These calculated values have been blurred a little, so none is exact

Compound	Space group	Case	Theory	Remark	Result
wurtzite ZnO	P63mc	Ag on Zn's site next to Ga on Zn's site	approximate HSE	-	binding energy (positive if they attract) (Ag_Zn(-1) + Ga_Zn(+1) → Ag_Zn–Ga_Zn(0)) 0.68 eV
β-Si3N4	-	oxygen replacing nitrogen	approximate HSE	the host may rearrange around O_N(-1)	transition level above valence band (+1/-1) 4.03 eV
β-Ga2O3	-	chlorine replacing oxygen neighboring zinc replacing gallium	approximate HSE	-	binding energy (positive if they attract) (Cl_O(+1) + Zn_Ga(0) → Cl_O–Zn_Ga(+1)) 0.58 eV
zircon-type ZrSiO4	-	interstitial sodium diffusion, q=+1	approximate HSE	-	migration barrier (along [0 0 1]) 0.17 eV